{"formula": "Cu₆RbS₈ (3 1 1) surface", "sg": "Fm3̄m, no. 225", "xc": "an ML model of the study of adsorption in HSE06+D4 (starting from r²SCAN's structures)", "energy change on fluorine adsorption using the HSE06 hybrid functional with Grimme's D4 dispersion [eV]": 0.24}
{"formula": "ZrO2", "sg": "I41/amd", "case": "(101) surface", "xc": "an ML model of the study of adsorption in HSE06 (starting from r²SCAN's structures)", "ΔE_F* (HSE06) [eV]": 1.96}
{"formula": "Pt₂Y₅Ge₅ (2 0 1̄) surface", "sg": "C2/m, no. 12", "xc": "ML-DFT-r2SCAN", "adsorption energy of OOH calculated with the r²SCAN functional [eV]": 1.49}
{"formula": "Ir2TaAl", "sg": "Fm-3m", "case": "(110) surface", "xc": "ML-RPBE", "energy of sulfur adsorption with the revised Perdew–Burke–Ernzerhof (RPBE) functional [eV]": -2.12}
{"formula": "Zn₆Y₂Sr (0001) surface", "sg": "P6/mmm, no. 191", "xc": "ML-RPBE", "energy of nitrogen adsorption with the revised Perdew–Burke–Ernzerhof (RPBE) functional [eV]": -1.05}
{"formula": "In₃Th₁₄N₁₈ (011̄5) surface", "sg": "R3̄m, no. 166", "xc": "ML-RPBE", "E_ads of OOH (RPBE) [eV]": 1.89}
{"formula": "YPd₆LaSe₄Te₄ (0 0 1) surface", "sg": "P2/m, no. 10", "xc": "ML-RPBE", "energy of chlorine adsorption with the revised Perdew–Burke–Ernzerhof (RPBE) functional [eV]": -0.69}
{"formula": "RhAg4Cu3", "sg": "P4/mmm", "case": "(104) surface", "xc": "ML-RPBE", "energy of oxygen adsorption with the revised Perdew–Burke–Ernzerhof (RPBE) functional [eV]": 0.94}
{"formula": "Ac₆Si₉Sb₄O₃₃ (1 1 0) surface", "sg": "I4̄3d, no. 220", "xc": "an ML model of the study of adsorption in HSE06 (starting from r²SCAN's structures)", "ΔE_H* (HSE06) [eV]": -0.61}
{"formula": "CSb₃ (0 0 1) surface", "sg": "C2/m, no. 12", "xc": "an ML model of the study of adsorption in HSE06+D4 (starting from r²SCAN's structures)", "energy change on hydrogen adsorption using the HSE06 hybrid functional with Grimme's D4 dispersion [eV]": 0.57}
{"formula": "AuPtPr (1 1 2̄) surface", "sg": "C2/m, no. 12", "xc": "ML-RPBE", "E_ads of CO (RPBE) [eV]": -0.86}
{"formula": "Ca₂TlTe₄ (101̄7) surface", "sg": "R3̄m, no. 166", "xc": "ML-RPBE", "energy of hydrogen adsorption with the revised Perdew–Burke–Ernzerhof (RPBE) functional [eV]": 0.09}
{"formula": "VRb₂NaSe₃O (0 1 0) surface", "sg": "Pnma, no. 62", "xc": "an ML model of the study of adsorption in HSE06 (starting from r²SCAN's structures)", "E_ads of H₂O (HSE06) [eV]": -0.63}
{"formula": "TbCsSiS₄ (1 0 0) surface", "sg": "P2₁2₁2₁, no. 19", "xc": "ML-DFT-r2SCAN", "E_ads(H) from r2SCAN [eV]": 1.34}
{"formula": "VTa2O7", "sg": "Fdd2", "case": "(130) surface", "xc": "an ML model of the study of adsorption in HSE06 (starting from r²SCAN's structures)", "ΔE_H* (HSE06) [eV]": -0.68}
{"formula": "TlBi2Ta6", "sg": "P42/mnm", "case": "(110) surface", "xc": "ML-DFT-r2SCAN", "E_ads(H) from r2SCAN [eV]": -0.97}